Estimated by a model fitted to DFT

Q: What does ML-HSE06 give for hydrogen hopping via vacancies in Si (space group Fd-3m) (diamond-cubic, on Si's site, paired with a vacancy of Si, charge 0)?
A: The migration barrier is 1.72 eV.

Task: estimate the ML-predicted HSE06 result for La on the Al site paired with a Na interstitial in α-Al2O3 (space group R-3c).
Answer: binding energy with the Fermi level at mid-gap 0.23 eV

Q: What does ML-predicted HSE06 give for B on Hf's site next to Sc on Hf's site in monoclinic HfO2?
A: The binding energy for all-neutral constituents is 1.1 eV.

Q: What does estimated HSE06 give for Nb on Ga's site next to interstitial K in α-GaN?
A: The binding energy (Fermi level at mid-gap) is -0.75 eV.

Q: What does ML-estimated HSE06 give for the V_O defect paired with interstitial Co at nearest-neighbour distance in c-In2O3?
A: The reaction energy gain for v_O(+2) + Co_i(+2) → v_O–Co_i(+4) is -1.25 eV.

Task: estimate the ML-predicted HSE06 result for a nearest-neighbor pair of a N interstitial and substitutional Sr on the Al sublattice in wurtzite AlN (space group P63mc) (remark: shallow levels aren't counted).
Answer: thermodynamic +2/+1 level above the valence band 1.05 eV

Task: estimate the ML-HSE06 result for S on O's site next to interstitial Si in α-quartz SiO2.
Answer: binding energy (positive if they attract) (S_O(0) + Si_i(-1) → S_O–Si_i(-1)) 0.84 eV

Q: What does ML-HSE06 give for the Al_W-Mg_W complex in bulk 2H-WSe2 (remark: shallow levels aren't counted)?
A: The ε(-2/-3) above the valence band maximum is 0.88 eV.

Q: What does estimated HSE06 give for a single N interstitial paired with the H_i defect at nearest-neighbour distance in anatase TiO2?
A: The binding energy (positive if they attract) (between neutral defects) is 1.63 eV.

Task: estimate the ML-predicted r2SCAN result for interstitial N diffusion in YF3 (space group Pnma) (orthorhombic, charge +1).
Answer: migration barrier 0.95 eV

Q: What does surrogate HSE06 give for a B_C substitution next to Ge substituting for C in 4H-SiC?
A: The fixed-charge binding energy (q = -1) is 0.03 eV.

Task: estimate the ML-predicted r2SCAN result for interstitial Ge, q = -2 in ZnSe (zinc-blende).
Answer: migration barrier 0.94 eV

Task: estimate the estimated HSE06 result for an extra, interstitial Mn atom beside a H atom at an interstitial site in diamond (C) (remark: shallow levels aren't counted).
Answer: +1/0 level relative to the VBM 3.32 eV

Q: What does ML-estimated HSE06 give for the Al_Zr substitutional defect directly beside the Cr interstitial in HfZrO4 (space group Pc) (an ordered alloy)?
A: The binding energy (positive if they attract) (Fermi level at mid-gap) is 1.27 eV.

Q: What does ML-hybrid DFT (HSE06) give for a vanadium interstitial complexed with In at the Sn position in rutile tin(IV) oxide (space group P4_2/mnm) (remark: shallow levels aren't counted)?
A: The ε(+/0) − E_v is 2.79 eV.

Q: What does ML-estimated HSE06 give for the nearest-neighbour pair of a single Ga atom replacing B and the Sb_B substitutional defect in bulk hexagonal BN?
A: The complex binding energy, Ga_B(0) + Sb_B(+1) → Ga_B–Sb_B(+1) is 0.23 eV.

Task: estimate the ML-predicted HSE06 result for the nearest-neighbour configuration of Ag on the La sublattice and substitutional Ti on the La site in hexagonal La2O3 (remark: shallow levels aren't counted).
Answer: +1/0 ionization level above the VBM 1.16 eV

Task: estimate the ML-predicted HSE06 result for the nearest-neighbour configuration of the Be_Sn substitutional defect and a single Cu atom replacing Sn in α-SnO (space group P4/nmm) (remark: shallow levels aren't counted).
Answer: ε(0/-1) − E_V 0.32 eV

Q: What does ML-estimated HSE06 give for In on Ga's site next to Na on Ga's site in beta-Ga2O3 (space group C2/m)?
A: The binding energy (positive if they attract) (In_Ga(0) + Na_Ga(-1) → In_Ga–Na_Ga(-1)) is 0.03 eV.

Q: What does estimated HSE06 give for a complex of Cd on the Mg sublattice and one C atom in place of a host O atom at nearest-neighbour separation in rock-salt MgO?
A: The neutral binding energy is 0.56 eV.

Q: What does surrogate r2SCAN give for interstitial Hf atoms, q = +2 in rhombohedral LaAlO3?
A: The migration barrier is 1.63 eV.

Q: What does ML-estimated HSE06 give for the 1NN complex of an interstitial Na atom with a single Mg atom replacing Ga in zinc-blende GaAs?
A: The energy lowering upon pairing, Mg_Ga(-1) + Na_i(+1) → Mg_Ga–Na_i(0) is 0.39 eV.

Task: estimate the estimated HSE06 result for Be on the Si site paired with Hf replacing a Si atom in β-Si3N4.
Answer: binding energy (Fermi level at the conduction band's bottom) -1.41 eV

Q: What does ML-predicted HSE06 give for the Al_i defect in the first coordination shell of F at an interstitial site in zinc-blende AlAs?
A: The binding energy (Fermi level at the conduction band's bottom) is 0.87 eV.

Task: estimate the estimated r2SCAN result for interstitial Pt [+1] in ZrO2 (space group P21/c) (monoclinic).
Answer: hopping barrier for long-range diffusion 2.82 eV

Q: What does ML-predicted HSE06 give for the Si_Mo-Ti_Mo pair in molybdenite (MoS2) (space group P63/mmc)?
A: The binding energy (positive if they attract) (Fermi level at the conduction band's bottom) is -1.21 eV.